Surrogate-model predictions for possibly hypothetical materials (not calculations).

Compound, Space group, Method, Predicted gap slope with log volume [eV]
Ce3AgAsS7, P63, ML-DFT-r2SCAN, 1.06
monoclinic Al₅PbNaO₉, P2₁/c, ML-DFT-r2SCAN, -1.91